These calculated values have been blurred a little, so none is exact.

Entry for crystalline Nb3Ru on amorphous HfO2 with 2 O/nm² between them (remark: a learned potential made the glass): approximate r2SCAN meta-GGA unrelaxed work of adhesion = about 3.33 J m⁻².
For the diffusion activation energy Q for Vac_Nb-mediated Si_Nb diffusion in Nb (Im-3m, No. 229, bcc), the approximate r2SCAN meta-GGA value is about 3.05 eV.
For In for Ge in plane 1 (site 3, with 2 Ge and 2 Si as neighbours) at a contact of amorphous Ti0.50(Si,Ge)0.50 on Si0.5Ge0.5, sample 7, approximate HSE06 + SOC gives the change in electron Schottky barrier height as 0.5 eV.
The approximate HSE06 + SOC number for the valence band offset E_v(first layer) − E_v(second layer) of the HgxZn1−xS (x = 0.5)/CdxMg1−xS (x = 0.125) heterojunction, strained to GaAs (001) is about 1.0 eV.
We consider S incorporated on the N sublattice at the AlN-on-GaN(0001) interface (2D concentration of 2.85×10¹⁴ atoms per cm²), for which the approximate r2SCAN meta-GGA interfacial segregation energy relative to bulk AlN is about -0.66 eV.
The approximate HSE06 + SOC data give the change in electron Schottky barrier height for boron incorporated in the film on the silicon site surrounded by 2 titanium and 4 silicon atoms (site 3) in sample 3 of silicon contacted with amorphous Ti0.33Si0.67 as about 0.12 eV.
[approximate HSE06 hybrid DFT] The metastable (0/−) level's depth below the conduction band minimum for Ga on Zr's site next to Y on Zr's site in monoclinic ZrO2 (P21/c) (remark: the host may rearrange around Ga_Zr–Y_Zr(0)) is 3.19 eV.
[approximate HSE06 hybrid DFT] The binding energy of the complex (neutral pair from neutral constituents, positive if bound) for Al on Zn's site next to Al on Zn's site in InGaZnO4 (P2/m, an ordered alloy) is -0.66 eV.
Result for Sb migration by the interstitial mechanism in InP (F-43m, zinc-blende, charge +1), approximate r2SCAN meta-GGA level, migration barrier for 3D diffusion: about 0.63 eV.
With approximate r2SCAN meta-GGA, the metastable (3+/2+) level relative to the valence band maximum for Mg substituting for Zn neighboring N substituting for O in wurtzite ZnO (P63mc, No. 186) (remark: the host may rearrange around Mg_Zn–N_O(+3)) is about -0.2 eV.
We consider Ag interstitial migration in BeO (P63mc, No. 186, wurtzite, 1+ charge state) (remark: In r2SCAN a form with the displaced host atom further from the guest, or the host further rearranged, lies up to 0.2 eV below the lowest compact form), for which the approximate r2SCAN meta-GGA upper-bound estimate of the three-dimensional migration energy barrier is about 1.09 eV.
Approximate HSE06 hybrid DFT binding energy of the complex (neutral pair from neutral constituents, positive if bound) for Nb substituting for Sn neighboring a Sn vacancy defect in tetragonal rutile SnO2 (remark: the host may rearrange around Nb_Sn–v_Sn(0); Nb_Sn–v_Sn can rearrange into a lower defect; v_Sn(0) can rearrange into a lower defect; the host may rearrange around v_Sn(0); v_Sn can rearrange into a lower defect): about 3.3 eV.
The metastable (0/−) level relative to the valence band maximum obtained with approximate r2SCAN meta-GGA for Sn on Ga's site next to a vacancy of Zn in InGaZnO4 (P2/m, an ordered alloy) is 0.1 eV.
Here the n-SBH for P42/mnm MoO2(001) on Fm-3m SrF2(111) (remark: this method failed a lab check: a barrier's change between two metals on one substrate) is given by approximate r²SCAN+rVV10 with HSE06 band edges as about 2.93 eV.
For reference, the approximate HSE06 hybrid DFT binding energy of the complex (neutral pair from neutral constituents, positive if bound) for Sn on C's site next to interstitial H in C (Fd-3m) is -0.51 eV.
The entry for B interstitial migration in HfO2 (Pca21, No. 29, polar orthorhombic, 1- charge state) records the approximate r2SCAN meta-GGA migration barrier E_m in the [1 0 0] direction as 1.45 eV.
Approximate HSE06 + SOC E_seg relative to the bulk for Ga for Si in plane 1 (site 3, with 4 Ti and 2 Si as neighbours) at a contact of amorphous Ti0.50Si0.50 on Si, sample 6: about -1.53 eV.
Applied to Ga on Si's site next to interstitial F in zinc-blende SiGe (F-43m, an ordered alloy) (remark: Ga_Si–F_i(0) can rearrange into a lower defect; Ga_Si–F_i can rearrange into a lower defect; F_i can rearrange into a lower defect), approximate HSE06 hybrid DFT gives the binding energy of the complex (neutral pair from neutral constituents, positive if bound) as 1.5 eV.
